Machine-learning estimates, not calculations

Calculations on a Ni_Ga-Cl_i pair in cubic gallium arsenide with ML-DFT-HSE06 yield a binding energy (positive if they attract) (Ni_Ga(-1) + Cl_i(+1) → Ni_Ga–Cl_i(0)) of 0.76 eV.
Calculations on diffusion of interstitial Si in zinc-blende ZnTe (charge state +2) with ML-DFT-r2SCAN yield a migration barrier of 0.74 eV.
Calculations on a Nb_Zn-Sc_Zn pair in zinc-blende ZnS [F-43m] with ML-DFT-HSE06 (remark: shallow levels aren't counted) yield a transition level above valence band (+1/0) of 2.57 eV.
With ML-DFT-HSE06, we obtain for an Ag_Zn-P_O pair in wurtzite zinc oxide [P63mc] (remark: shallow levels aren't counted) a transition level above valence band (-1/-2) of 2.46 eV.
Calculations on a Sn_Hf-Y_Hf pair in ferroelectric orthorhombic hafnium oxide with ML-predicted DFT-HSE06 yield a binding energy (positive if they attract) (Sn_Hf(0) + Y_Hf(0) → Sn_Hf–Y_Hf(0)) of 0.16 eV.
With surrogate DFT-HSE06, we obtain for Ta migration by the interstitial mechanism in ZrO2 [P21/c] (monoclinic, charge +1) a migration barrier of 2.69 eV.
With ML-DFT-HSE06, we obtain for a C_Te-Ni_i pair in zinc-blende cadmium telluride (remark: shallow levels aren't counted) a transition level below conduction band (-1/-2) of 0.37 eV.
Calculations on a Be_Ge-V_Ge pair in rutile germanium dioxide [P42/mnm] with ML-estimated DFT-HSE06 yield a binding energy (positive if they attract) (Be_Ge(+1) + v_Ge(0) → Be_Ge–v_Ge(+1)) of 1.69 eV.
With ML-predicted DFT-HSE06, we obtain for a C_O-Ta_Si pair in zircon-type hafnium silicate a binding energy (positive if they attract) (C_O(-1) + Ta_Si(+1) → C_O–Ta_Si(0)) of 1.31 eV.
With ML-estimated DFT-HSE06, we obtain for Na on Mg's site next to Zr on Mg's site in MgO [Fm-3m] (remark: shallow levels aren't counted) a transition level below conduction band (0/-1) of 0.58 eV.
With surrogate DFT-HSE06, we obtain for Fe on Al's site next to Te on N's site in wurtzite AlN [P63mc] a binding energy (positive if they attract) (Fermi level at mid-gap) of 0.79 eV.
Calculations on an Al_Si-Al_Si pair in 4H-silicon carbide with ML-DFT-HSE06 yield a binding energy (positive if they attract) (Al_Si(0) + Al_Si(0) → Al_Si–Al_Si(0)) of 0.23 eV.
Calculations on a N_O-Zr_Ga pair in InGaZnO4 (IGZO) [P2/m] (long-range-ordered alloy) with ML-predicted DFT-HSE06 yield a binding energy (positive if they attract) (Fermi level at the valence band's top) of -1.83 eV.
With estimated DFT-HSE06, we obtain for a Ta_In-V_In pair in bixbyite indium oxide a binding energy (positive if they attract) (Fermi level at the conduction band's bottom) of 2.79 eV.
Calculations on a Si_W-Si_W pair in 2H-tungsten diselenide with ML-estimated DFT-HSE06 (remark: shallow levels aren't counted) yield a transition level above valence band (-2/-3) of 1.43 eV.
With ML-predicted DFT-HSE06, we obtain for a Fe_Ga-Y_Ga pair in hexagonal gallium nitride (remark: shallow levels aren't counted) a transition level above valence band (0/-1) of 2.7 eV.